These calculated values have been blurred a little, so none is exact.

Q: What is the approximate DFT (r2SCAN) segregation energy from bulk Si0.5Ge0.5 for Te substituting for Ge or Si at the Si0.5Ge0.5/Si(110) heterointerface (0.6×10¹⁴ per cm²) (remark: the alloy is an ordered stand-in)? A: about 0.0 eV.
Checked the approximate hybrid DFT (HSE06) binding energy (neutral pair from neutral constituents, positive if bound) for an Au substitutional paired with Na at an interstitial site (Au_Si–Na_i) in diamond cubic elemental silicon and got 1.4 eV.
Estimated VBO (film relative to the substrate) for a monoclinic Cu2SiSe3(010)/monoclinic Lu2WO6(001) heterostructure (approximate r²SCAN+rVV10 with HSE06 band edges): 2.8 eV.
For the partition energy ΔE_part (Si0.75Ge0.25 − Si) for Te substituting for Ge or Si at the Si0.75Ge0.25/Si(110) heterointerface (1.19×10¹⁴ per cm²) (remark: the alloy is an ordered stand-in), the approximate DFT (r2SCAN) value is about -0.08 eV.
Within the approximate r²SCAN+rVV10 approximation, the ideal work of separation for NiAl(110) on BeO(11−20) (wurtzite structure) (remark: this method failed a lab check: a work of adhesion's change between two substrates) takes the value 0.45 J/m^2.
System: a substitutional Cd impurity (Al or Ga site) at the Al0.25Ga0.75N/GaN(0001) interface (2.85×10¹⁴ per cm²); functional: approximate DFT (r2SCAN); partitioning energy (bulk Al0.25Ga0.75N minus bulk GaN): 0.2 eV.
In this work, the upper bound to the energy barrier for 2D migration in the (0 1 0) plane for Fe_i migration in HfO2 (hafnium(IV) oxide) (Pca21, polar orthorhombic, charge state +3, unpaired electrons: 1) (remark: If the spin changes on the way, to 5 unpaired electrons, the barrier in r2SCAN could be as low as 2.20 eV; If the spin changes on the way, to 5 unpaired electrons, the barrier in HSE06 could be as low as 2.04 eV; If the spin changes on the way, to 3 unpaired electrons, the barrier in r2SCAN in the smaller cell could be as low as 2.30 eV) at the approximate DFT (r2SCAN) level is about 3.86 eV.
At the approximate r²SCAN+rVV10 with HSE06 band edges level, the VBO (bottom layer relative to the top layer) for ZrSe3 on InSe (remark: this method failed a lab check: barrier for holes) is about -0.9 eV.
The predicted (−1/−2) charge transition level above the VBM for a Ga-for-P substitution (GaP) in zinc blende indium monophosphide, using approximate hybrid DFT (HSE06), is 1.1 eV.
